# A fitted model's guesses for real and hypothetical materials (not simulated directly)

With ML-r²SCAN, we obtain for Ga3 Ge3 I1 K4 O12 (P21) a F_vib(600 K) of -82 meV/atom.
Calculations on Tl2Hg2PdCl8 (C2/m) with ML-r2SCAN+rVV10 yield a F_vib(600 K) of -230 meV/atom.
Calculations on triclinic neodymium orthoborate with ML-r²SCAN yield a F_vib(600 K) of -11 meV/atom.
With ML-r²SCAN, we obtain for Cl1 Gd1 La2 O4 (P4/mmm) a F_vib(600 K) of -110 meV/atom.
With ML-r2SCAN+rVV10, we obtain for Cd3Al2Sb3 (C2/m) a F_vib(600 K) of -216 meV/atom.
Calculations on B2 Pt2 Si1 Y1 (I4/mmm) with ML-r²SCAN yield a F_vib(600 K) of -102 meV/atom.
Calculations on MgCu2O5 (Cmcm) with ML-r2SCAN+U yield a F_vib(600 K) of -41 meV/atom.
Calculations on Ca2ZnN2 (I4/mmm) with ML-r²SCAN yield a F_vib(600 K) of -76 meV/atom.
Calculations on Ir1 Sn1 Te1 (P21/c) with ML-r²SCAN yield a F_vib(600 K) of -173 meV/atom.
Calculations on Mn1 O8 P2 Zr1 (I-4m2) with ML-r2SCAN+U yield a F_vib(600 K) of -1 meV/atom.
With ML-r2SCAN+U, we obtain for Eu2 Fe1 O7 Si2 (P-421m) a F_vib(600 K) of -48 meV/atom.
With ML-r²SCAN, we obtain for Mn5 N1 S8 (F-43m) a F_vib(600 K) of -98 meV/atom.
With ML-r²SCAN, we obtain for Fe7Al (Fm-3m) a F_vib(600 K) of -103 meV/atom.
Calculations on Ag1 Ho1 Se2 (R-3m) with ML-r2SCAN+rVV10 yield a F_vib(600 K) of -233 meV/atom.
Calculations on Ba1 F6 Ge1 Zn1 (P3) with ML-r²SCAN yield a F_vib(600 K) of -134 meV/atom.
With ML-r2SCAN+rVV10, we obtain for Al5 Ba2 P3 S11 Se6 (P1) a F_vib(600 K) of -124 meV/atom.